Machine-learning estimates, not calculations

We ran ML-predicted hybrid DFT (HSE06) on interstitial As (Asᵢ) diffusion in 4H-carborundum (charge state +2) and found that its migration barrier is 2.41 eV.
We ran surrogate hybrid DFT (HSE06) on a N–Be defect pair (Nᵢ–Be_{Hf}) in monoclinic hafnium dioxide (remark: shallow levels aren't counted) and found that its donor level (+1/0) above Ev is 2 eV.
When S on O's site next to Si on Al's site in θ-Al2O3 (C2/m) is calculated with ML-hybrid DFT (HSE06) (remark: shallow levels aren't counted), the transition level (+3/+1) above Ev is 0.54 eV.
We ran estimated hybrid DFT (HSE06) on a Ni–Mg defect pair (Niᵢ–Mg_{Ga}) in wurtzite gallium(III) nitride (No. 186) and found that its binding energy Eb for Fermi energy at the conduction band edge (energy cost of separating the pair) is 0.31 eV.
When a Zr–Ta defect pair (Zrᵢ–Ta_{Zr}) in monoclinic zirconium oxide (No. 14) is calculated with ML-predicted hybrid DFT (HSE06), the binding energy Eb for (Ta_{Zr}-Zrᵢ)⁺⁴ formed from Ta_{Zr}⁺¹ + Zrᵢ⁺³ (energy cost of separating the pair) is -0.36 eV.